{"formula": "amorphous As43S57", "xc": "ML-HSE06", "remark": "a learned potential made the glass", "predicted gap without tail states [eV]": 2.63}
{"formula": "K3Na3Sn6As2N4", "sg": "R3m", "xc": "ML-HSE06", "predicted band gap [eV]": 1.26}
{"formula": "Cr22KS36", "sg": "P-1, #2", "xc": "ML-HSE06", "predicted band gap [eV]": 0.00}
{"formula": "LiPbAt3", "sg": "P3m1", "case": "at 300 K", "xc": "ML-r²SCAN+rVV10", "isotopically pure lattice thermal conductivity [W/(m K)]": 0.70}